Surrogate-model predictions

HfO2, Fe substituting Hf and migrating via a Hf vacancy with charge -5, monoclinic by ML-estimated HSE06 -> diffusion barrier 2.53 eV
SiC (P63mc), Cr_C–V_C pair, q = 0, 4H by surrogate HSE06 -> activation energy for migration 5.04 eV